A fitted model's guesses for real and hypothetical materials (not simulated directly)

We ran ML-HSE06 on Mn3GeS8 (R-3m) and found that its electronic dielectric constant is 11.1.
When cobalt rhodium selenide (CoRh2Se4) (Fd-3m) is calculated with ML-r²SCAN, the electronic dielectric constant is 18.2.
When potassium iron telluride (K4FeTe3) (Cmc2_1) is calculated with ML-r2SCAN and r2SCAN+rVV10, the electronic dielectric constant is 4.40.
When Ag2P2Se6 (P21/c) is calculated with ML-HSE06, the electronic dielectric constant is 6.91.
We ran ML-r²SCAN on Sr6LuGe2BiO5 (P-1) and found that its electronic dielectric constant is 8.3.
We ran ML-HSE06, on the structure from r2SCAN+U on BaLa3Cr3TiO12 (Pmmm) and found that its electronic dielectric constant is 5.22.
When NiN2O6 (P4/nmm) is calculated with ML-r2SCAN+U and HSE06, the electronic dielectric constant is 2.67.
We ran ML-r2SCAN+U and HSE06 on Zn2Mn3O8 (C2/m) and found that its electronic dielectric constant is 5.66.
When Li2Ti3O7 (P21/m) is calculated with ML-r²SCAN, the ion-clamped dielectric constant (r²SCAN) is 4.49.
We ran ML-HSE06 on indium tin fluoride (InSnF5) (C2/c) and found that its electronic dielectric constant is 2.63.
We ran ML-r²SCAN on Mg4GeS6 (Cc) and found that its electronic dielectric constant is 4.38.
We ran ML-PBEsol+U on cesium uranium oxide (Cs2U2O7) (C2/m) and found that its electronic dielectric constant is 4.00.
We ran ML-r²SCAN on InGePaO6 (P321) and found that its ion-clamped dielectric constant (r²SCAN) is 4.57.
We ran ML-r²SCAN on Ta3Co3GaSiAs (C2221) and found that its ion-clamped dielectric constant (r²SCAN) is 19.1.
We ran ML-HSE06 on BaCdGe3SeS6 (C2/m) and found that its electronic dielectric constant is 5.65.
When N3SO2F (P2_12_12_1) is calculated with ML-HSE06, the electronic dielectric constant is 2.29.
We ran ML-r2SCAN and HSE06 on hafnium tungsten oxide (Hf15WO32) (P1) and found that its electronic dielectric constant is 4.42.
We ran ML-HSE06 on BiAsO4 (I-4m2) and found that its electronic dielectric constant is 3.99.
We ran ML-HSE06 on InNS (P21/c) and found that its electronic dielectric constant is 5.39.
When Sn4Te3S (Pmn21) is calculated with ML-r2SCAN and r2SCAN+rVV10, the electronic dielectric constant is 30.0.
We ran ML-HSE06 on potassium vanadium oxide (KV3O7) (C2/m) and found that its electronic dielectric constant is 4.30.
When H2GdWN6 (C2/c) is calculated with ML-HSE06, the electronic dielectric constant is 5.07.
We ran ML-r2SCAN+U and HSE06 on CaMn(PO4)2 (C2/m) and found that its electronic dielectric constant is 3.65.
When KBAsO4F (Pc) is calculated with ML-HSE06, the electronic dielectric constant is 2.36.